## monoclinic BaGdCl5 in C2/c, monoclinic
ML-r²SCAN+rVV10 and HSE06 results
birefringence: 0.048